Approximate values: calculated results with some random noise added.

Within approximate r²SCAN, the three-dimensional migration energy for iron hopping between interstitial positions in BN (F-43m, cubic, zinc-blende, q=+2) (remark: At the highest saddle the closed shell isn't the lowest electronic state) comes to about 3.26 eV.
In this work, the migration energy along [0 0 1] for zirconium hopping between interstitial positions in GeO₂ (P3₁21, trigonal, α-quartz, q=+4) at the approximate HSE06 level is 1.03 eV.
In the approximate r²SCAN description of Cr migration by the interstitial mechanism in Al2O3 (R-3c, corundum, charge +3, unpaired electrons: 3) (remark: 1 of the search's elastic bands or relaxations gave no result, which could hide a lower path), the migration energy along [0 0 1] is about 3.88 eV.
Property: migration energy along [0 0 1]; system: Mg migration by the interstitial mechanism in GeO2 (P42/mnm, rutile, charge +2); approximate r²SCAN value: 0.48 eV.
Approximate HSE06 puts the three-dimensional migration energy for silicon-vacancy-assisted migration of silicon-site germanium in CSi (F-43m, cubic, 3C, q=0, unpaired electrons: 2) at about 5.30 eV.
Result for hydrogen hopping between interstitial positions in GeO₂ (P4₂/mnm, tetragonal, rutile, q=+1), approximate HSE06 level, migration energy along [0 0 1]: about 0.52 eV.
